Per our discussion, K0.4Rb0.6SbP2Se6 has an ML-estimated energy gap of 2.02 electron volts.